Estimates, from a fitted model

# ML-estimated electrical resistivity [μΩ cm]; ML-estimated θ_D [kelvins]
SrCuGe3 21 307
hexagonal LaLuGe3 (P6_3/mmc, #194) 75 265
Cr1.98Gd0.02VTe4 696 205
Os0.5061Ti4.5549Ge2.477Pt0.462 200 410
Pr(PGe)2 71 338
TaSnAs 140 297
CoNiTe3 80 220
Yb2Pt2Ge 45 202
CaMgPd4 18 278
Nb2VC2 35 598
ScCoP2 69 536
Zr3VN4 130 607
Ge0.8Sn1.2Ir2La 63 224
NbZn6 24 352
Mo3C 29 530
V3As1.6P0.4 210 404
Rh3C 41 381
In14Si2Ni6SbPt 30 251
HfFe3 60 372
NbSnAu 100 233
Pt3S 80 196
ZrErGe 100 289
cubic Sr3Ni4Sn13 (Pm-3n, #223) 44 226
Co0.3Ni2.7Sn2S2 57 294